Predictions of a model fitted to DFT for possibly hypothetical materials.

Q: What does ML-r2SCAN with HSE06 band edges give for La_Ba in BaO (baria) in P63/mmc, no. 194 (remark: further charges may be stable)?
A: The trap level Et − Ev (+/0) is 3.77 eV.

Task: estimate the ML-RPBE result for a (131)-oriented surface of InAl2 in Cmmm, no. 65.
Answer: ΔE_H (RPBE) 0.21 eV

Task: estimate the ML-r2SCAN meta-GGA result for RhIr5V4 in P4/mmm.
Answer: E_f -0.50 eV per atom

Q: What does ML-GGA-PBEsol give for Tl2SeS in Fmmm, no. 69?
A: The B0 is 31.6 GPa.

Q: What does ML-r2SCAN meta-GGA give for a dilute Bi solute in Pd in Im-3m?
A: The enthalpy of dissolution of the solute from its elemental form is -0.96 eV.

Task: estimate the ML-r2SCAN meta-GGA result for TaMn6Sn6 in P6/mmm, no. 191.
Answer: plasma frequency ωp 2.93 eV

Q: What does ML-HSE06 hybrid DFT give for BaMgSb2O7 in P-1, no. 2?
A: The high-frequency relative permittivity is 3.37.

Q: What does ML-r2SCAN meta-GGA give for YTa2C2 in P42nm, no. 102?
A: The direction-averaged coefficient of linear thermal expansion (CLTE) at room temperature is 4.9 ×10⁻⁶ K⁻¹.

Task: estimate the ML-r2SCAN meta-GGA result for neutral V_N in SmCr2N2 in Immm, no. 71 (N-rich regime).
Answer: defect formation energy 2.86 eV

Task: estimate the ML-r2SCAN+rVV10 result for MgZn6TeSe6 in I-42d, no. 122 (remark: without LO-TO splitting).
Answer: highest Γ-point phonon frequency 294 cm⁻¹

Task: estimate the ML-r2SCAN meta-GGA result for TaRh3 on AlP(001).
Answer: interface energy 0.58 J/m²

Task: estimate the ML-r2SCAN+rVV10 with HSE06 band edges result for O_Hg in Mg3HgW4S9O4 in P-43m, no. 215 (remark: further charges may be stable).
Answer: trap level Et − Ev (+/0) 0.34 eV

Task: estimate the ML-r2SCAN+rVV10 result for a hexagonal zinc(0001)/cubic lanthanum oxide (110) stack (remark: this method failed a lab check).
Answer: ideal work of separation 0.94 J/m²

Task: estimate the ML-r2SCAN meta-GGA result for Na2CuScF7 in P-3m1, no. 164 (remark: without LO-TO splitting).
Answer: highest Γ-point phonon frequency 576 cm⁻¹

Task: estimate the ML-r2SCAN+rVV10 with HSE06 band edges result for orthorhombic calcium chloride (010) on a tetragonal BaHfN2(001) substrate.
Answer: VBM of the film relative to the substrate -5.67 eV

Q: What does ML-RPBE give for a (0001)-oriented surface of Hf3N in R-3c, no. 167?
A: The ΔE_H (RPBE) is -1.07 eV.